# Neural-network predictions for known or invented materials

## HfNi6Y2 (space group P6/mmm)
ML-r²SCAN results
E_coh with spin-orbit coupling: 5.0 eV atom⁻¹